Estimated by a model fitted to DFT

magnesium monoxide, scandium–potassium complex (Sc(Mg)–Kᵢ) / ML-predicted HSE06 / binding energy (positive if they attract) (Fermi level at the conduction band's bottom): 0.52 eV
diamond cubic Si (space group Fd-3m), B on Si's site next to interstitial N / surrogate HSE06 / binding energy (positive if they attract) (B_Si(-1) + N_i(+1) → B_Si–N_i(0)): 1.24 eV
rutile SnO2 (space group P42/mnm), C on O's site next to a vacancy of Sn / ML-estimated HSE06 / binding energy (positive if they attract) (C_O(+4) + v_Sn(0) → C_O–v_Sn(+4)): 6.81 eV
A-lanthanum(III) oxide, hafnium–hafnium complex (Hf(La)–Hf(La)) / ML-HSE06 / binding energy (positive if they attract) (between neutral defects): 0.53 eV
wurtzite ZnO (space group P63mc), interstitial C next to interstitial K / estimated HSE06 / binding energy (positive if they attract) (C_i(+1) + K_i(+1) → C_i–K_i(+2)): -0.23 eV
sapphire (aluminium oxide), germanium–phosphorus complex (Ge(Al)–P(O)) / surrogate HSE06 / binding energy (positive if they attract) (Ge_Al(+1) + P_O(+5) → Ge_Al–P_O(+6)): -1.7 eV
ceria (cerium(IV) oxide), tin–fluorine complex (Sn(Ce)–Fᵢ) / ML-HSE06 / binding energy (positive if they attract) (Sn_Ce(0) + F_i(+1) → Sn_Ce–F_i(+1)): 0.45 eV
monoclinic hafnium dioxide (space group P2₁/c, No. 14), hydrogen–manganese complex (Hᵢ–Mnᵢ) / ML-predicted HSE06 / binding energy (positive if they attract) (H_i(+1) + Mn_i(+1) → H_i–Mn_i(+2)): 0.04 eV
cubic Sc2O3 (space group Ia-3), F on O's site next to N on O's site / surrogate HSE06 / binding energy (positive if they attract) (F_O(+1) + N_O(-1) → F_O–N_O(0)): 0.38 eV
gallium mononitride, carbon–yttrium complex (C(Ga)–Y(Ga)) / surrogate HSE06 / binding energy (positive if they attract) (C_Ga(+1) + Y_Ga(0) + e⁻ → C_Ga–Y_Ga(0)): 0.75 eV
α-quartz SiO2 (space group P3221), Na on Si's site next to S on O's site / ML-HSE06 / binding energy (positive if they attract) (Na_Si(-3) + S_O(0) → Na_Si–S_O(-3)): 0.96 eV
gallium monoarsenide, silver–carbon complex (Ag(Ga)–Cᵢ) / ML-HSE06 / binding energy (positive if they attract) (Ag_Ga(-1) + C_i(+1) → Ag_Ga–C_i(0)): 1.26 eV
disilicon dinitride oxide (space group Cmc2₁, No. 36), boron–fluorine complex (B(Si)–F(N)) / surrogate HSE06 / binding energy (positive if they attract) (Fermi level at the conduction band's bottom): -1.61 eV
anatase titanium(IV) oxide, silver–indium complex (Ag(Ti)–In(Ti)) / ML-estimated HSE06 / binding energy (positive if they attract) (Ag_Ti(0) + In_Ti(-1) → Ag_Ti–In_Ti(-1)): 0.23 eV
zinc-blende boron monoarsenide, beryllium–fluorine complex (Be(B)–F(As)) / ML-predicted HSE06 / binding energy (positive if they attract) (Fermi level at the valence band's top): 2.17 eV
cadmium(II) telluride, carbon–sodium complex (C(Cd)–Naᵢ) / ML-estimated HSE06 / binding energy (positive if they attract) (C_Cd(0) + Na_i(+1) + e⁻ → C_Cd–Na_i(0)): 0.39 eV
2H-MoS2 (space group P63/mmc), Ge on Mo's site next to interstitial Be / surrogate HSE06 / binding energy (positive if they attract) (Ge_Mo(-2) + Be_i(+2) → Ge_Mo–Be_i(0)): 2.36 eV
indium gallium zinc oxide (space group P2/m, No. 10), zirconium–zirconium complex (Zr(In)–Zr(Zn)), an ordered alloy / ML-estimated HSE06 / binding energy (positive if they attract) (Zr_In(+1) + Zr_Zn(+2) → Zr_In–Zr_Zn(+3)): -0.32 eV
hexagonal boron nitride, gallium–lithium complex (Ga(N)–Li(B)) / ML-estimated HSE06 / binding energy (positive if they attract) (Ga_N(0) + Li_B(-2) → Ga_N–Li_B(-2)): 1.44 eV
germanium, gallium–carbon complex (Ga(Ge)–Cᵢ) / ML-estimated HSE06 / binding energy (positive if they attract) (Fermi level at the valence band's top): 0.81 eV
4H-carborundum, scandium–vacancy complex (Sc(C)–V(Si)) / ML-estimated HSE06 / binding energy (positive if they attract) (Sc_C(-1) + v_Si(-2) → Sc_C–v_Si(-3)): 3.34 eV
monoclinic zirconium oxide (space group P2₁/c, No. 14), zirconium divacancy (V(Zr)–V(Zr)) / ML-predicted HSE06 / binding energy (positive if they attract) (v_Zr(-4) + v_Zr(-2) → v_Zr–v_Zr(-6)): -0.1 eV
CaF2 (space group Fm-3m), S on F's site next to Si on Ca's site / estimated HSE06 / binding energy (positive if they attract) (between neutral defects): 3.47 eV
β-gallia (space group C2/m, No. 12), sulfur–copper complex (S(O)–Cuᵢ) / ML-HSE06 / binding energy (positive if they attract) (S_O(+2) + Cu_i(+2) → S_O–Cu_i(+4)): -0.83 eV